# Predictions of a model fitted to DFT for materials that may not exist

We ran ML-r²SCAN+rVV10 on Sc2PdCu(210) in Fm-3m, No. 225 and found that its surface energy per unit area is 1.7 J/m^2.
When Pt7V in Fm-3m, No. 225 is calculated with ML-DFT-PBEsol, the electrical resistivity at 300 K is 27 μΩ·cm.
When a rhombohedral Sb2Te3(0001)/4H SiC(11-20) stack is calculated with ML-r²SCAN+rVV10 (remark: this method failed a lab check), the work of separation W_sep is 0.7 J/m^2.
When an α-GaF3(10-14)/orthorhombic AlGaN2(010) [wurtzite (10-10)] stack, coincidence cell 2 is calculated with ML-r²SCAN+rVV10 (remark: this method failed a lab check), the work of separation W_sep is 1.8 J/m^2.
We ran ML-r²SCAN with HSE06 band edges on interstitial H in Sr4Hf3TiO12 in P-1, No. 2 (remark: further charges may be stable) and found that its charge-state transition level (1+/0) referenced to the VBM is 3.9 eV.
We ran ML-DFT-HSE06 on Pb4CrIn11Te16 in I4/mmm, No. 139 and found that its estimated band gap is 0.0 eV.
We ran ML-DFT-HSE06 on Ta on Ti's site in Al4TiO8 in C2/m (remark: further charges may be stable) and found that its charge-state transition level (0/1-) referenced to the VBM is 4.3 eV.
We ran ML-DFT-r2SCAN on LiAg7Ga8O16 in P21, No. 4 and found that its shear modulus is 25 GPa.